formula & symmetry & method & remark & top optical phonon [cm⁻¹] \\
\hline
SnBa$_3$Ge$_3$Se & No. 62 & ML-HSEsol & without LO-TO splitting & 262 \\